Predictions of a model fitted to DFT (not simulated directly)

When MgSiO3 in #62 is calculated with ML-DFT (r2SCAN), the refractive index (RI) is 1.79.
We ran ML-r2SCAN and r2SCAN+rVV10 on HfTe5 in Cm and found that its ionic dielectric constant is 60.
We ran ML-DFT (r2SCAN) on TiZrSi2As2 in P4mm and found that its Poisson coefficient is 0.211.
When Ba3Mg3B3AsO13 in #9 is calculated with ML-r2SCAN + SOC, the valence-band spin splitting Δ_v is 0.12 meV.
We ran ML-DFT (r2SCAN) on Ag2Au5Zn in #139 and found that its imaginary part of the interband dielectric function at 0.5 eV is 79.
When CaFeV(TaO4)2F2 in #1 is calculated with ML-r2SCAN+U, the hole DOS effective mass is 15.4 m0.
We ran ML-DFT (r2SCAN) on Rh2Ge in #62 and found that its Debye sound velocity v_D is 2.86 km/s.
When a neutral O vacancy in Zn2BiO2(AsO4) in Cmc21 (O-rich) is calculated with ML-DFT (r2SCAN), the total magnetic moment change ΔM is 0.00 Bohr magnetons.
We ran ML-DFT (r2SCAN) on Ta2N in #65 (remark: probably metallic, and in good metals electrons carry most of the heat) and found that its glass limit of κ_lat is 1.15 W/mK.
We ran ML-r2SCAN+rVV10 on a K(110) coating on Y-terminated YB2(11−21) (remark: this method failed a lab check) and found that its W_adh (upper limit 2 × metal surface energy) is 0.268 J m-2.
We ran ML-r2SCAN+rVV10 on BaCu3S3 in #176 and found that its 400–700 nm absorption cross section per volume of a sphere in water in the small-particle limit is 3.44 μm²/μm³.
We ran ML-r2SCAN+rVV10 on SrGa4O7(100) on an As2Se3(010) substrate and found that its dipole potential step across the interface is 0.24 eV.